Values estimated by a neural network for known or invented materials (not first-principles results):

ML-r2SCAN+rVV10 gives Ca6P3O (Cmc2_1, orthorhombic) a K0 of 46 GPa.
ML-r2SCAN+U gives Co4Bi3GdO12 (Pm, monoclinic) a K0 of 169 GPa.